These calculated values have been blurred a little, so none is exact.

Approximate r2SCAN predicts the binding energy (positive if they attract) (La_Al(0) + O_i(+1) → La_Al–O_i(+1)) for La on Al's site next to interstitial O in alpha-Al2O3 (R-3c) to be about 0.66 eV.
Turning to C replacing N complexed with O replacing N in zinc blende BN, the approximate r2SCAN binding energy (positive if they attract) (C_N(0) + O_N(+1) → C_N–O_N(+1)) amounts to about -0.51 eV.
Estimated binding energy (positive if they attract) (Mg_Hf(-2) + v_O(+2) → Mg_Hf–v_O(0)) for Mg replacing Hf complexed with a missing O atom in HfZrO4 (hafnium zirconium oxide) (Pc, no. 7, an ordered alloy) (approximate PBE0): about 1.1 eV.
Density functional theory with approximate HSE06 puts the binding energy (positive if they attract) (Fermi level at the host's own trapped hole's level) for Hf on Y's site next to a vacancy of O in cubic Y2O3 (Ia-3) at about -0.43 eV.
If approximate r2SCAN is used for C replacing B complexed with an interstitial H atom in BN (F-43m, no. 216), the resulting binding energy (positive if they attract) (C_B(+1) + H_i(+1) → C_B–H_i(+2)) is about -0.79 eV.
Based on approximate HSE06, the binding energy (positive if they attract) (Fermi level at the conduction band's bottom) for Si replacing Zn complexed with Sn replacing Zn in wurtzite ZnO (P63mc, no. 186) is estimated at 0.3 eV.
If you need the binding energy (positive if they attract) (N_Si(0) + S_Si(0) → N_Si–S_Si(0)) for substitutional N complexed with substitutional S in diamond cubic Si (Fd-3m, no. 227), approximate HSE06 gives 2.54 eV.
The approximate HSE06 binding energy (positive if they attract) (Fermi level at the conduction band's bottom) for Al replacing B complexed with C replacing N in h-BN (remark: some electrons of Al_B(-2) may be the host's own) is about -0.96 eV.
The binding energy (positive if they attract) (Li_Zn(-1) + Si_Ga(+1) → Li_Zn–Si_Ga(0)) for Li replacing Zn complexed with Si replacing Ga in InGaZnO4 (indium gallium zinc oxide) (P2/m, no. 10, an ordered alloy), according to approximate PBE0, is about 0.54 eV.
Approximate HSE06 binding energy (positive if they attract) (As_Si(+1) + Sn_Si(0) → As_Si–Sn_Si(+1)) for As replacing Si complexed with Sn replacing Si in α-quartz SiO2: about -0.12 eV.
Approximate HSE06 puts the binding energy (positive if they attract) (Ge_Si(0) + v_C(-2) → Ge_Si–v_C(-2)) for Ge replacing Si complexed with a missing C atom in 4H-SiC at 0.54 eV.
The binding energy (positive if they attract) (Si_Ga(+1) + v_O(+2) → Si_Ga–v_O(+3)) for Si on Ga's site next to a vacancy of O in beta-Ga2O3 (C2/m) (remark: Si_Ga–v_O(+3) has rearranged away from the named sites), according to approximate PBE0, is about -0.17 eV.
For an interstitial F atom complexed with an interstitial O atom in zinc blende SiGe (an ordered alloy) (remark: F_i(+1) can rearrange into a lower defect; F_i can rearrange into a lower defect), approximate r2SCAN gives the binding energy (positive if they attract) (F_i(+1) + O_i(0) → F_i–O_i(+1)) as 0.62 eV.
If approximate HSE06 is used for N on Se's site next to a vacancy of Se in zinc-blende ZnSe (F-43m), the resulting binding energy (positive if they attract) (Fermi level at mid-gap) is about 1.12 eV.
Entry for Y replacing Zr complexed with Y replacing Zr in HfZrO4 (hafnium zirconium oxide) (Pc, no. 7, an ordered alloy): approximate HSE06 binding energy (positive if they attract) (Y_Zr(0) + Y_Zr(0) → Y_Zr–Y_Zr(0)) = about 0.7 eV.
Note on B replacing Ga complexed with an interstitial Li atom in wurtzite GaN: binding energy (positive if they attract) (Fermi level at mid-gap) with approximate HSE06 is about 0.40 eV.
In approximate r2SCAN, the binding energy (positive if they attract) (O_As(+1) + H_i(-1) → O_As–H_i(0)) associated with O replacing As complexed with an interstitial H atom in B3 AlAs is about 1.72 eV.
Q: What is the approximate r2SCAN binding energy (positive if they attract) (C_O(-1) + Na_i(+1) → C_O–Na_i(0)) for C replacing O complexed with an interstitial Na atom in quartz (SiO2) (P3221, no. 154)? A: 1.2 eV.
